ML-r²SCAN+rVV10 gives K6BaSeS6 (No. 167) an energy of formation of -1.28 eV per atom.

ML-r2SCAN gives Cu2PdSi3 (No. 160) an energy of formation of -0.08 eV per atom.

ML-r²SCAN+rVV10 gives HfRuF8 (No. 123) an energy of formation of -2.91 eV per atom.

ML-r2SCAN predicts that Zn6Ga8Sn (R-3) has an energy of formation of 0.11 eV per atom.